ML estimates for real and hypothetical materials.

ML-r²SCAN+rVV10 run on 1L-ZrNCl/CoSi2 (111) interface finished: unrelaxed interfacial cleavage energy = 0.3 J/m2
ML-r2SCAN run on La2Y2Ga4Co7Ir (C2/m, no. 12) finished: plasma energy = 2.0 eV
ML-r2SCAN run on RbScS2 (P63/mmc) finished: effective hole mass = 0.9 m_e
ML-r²SCAN on a learned potential's paths run on Sn5P2Pd3S5 (P213, no. 198), migration of the sulfur vacancy, ion charge: -2, path: the easiest finished: Em = 1.3 eV